Surrogate-model predictions

compound & space group & system & method & binding energy (positive = bound) for neutral pair from neutral constituents [eV] \\
\hline
C & Fd-3m & P on C's site next to interstitial Cr & ML-hybrid DFT (HSE06) & 2.56 \\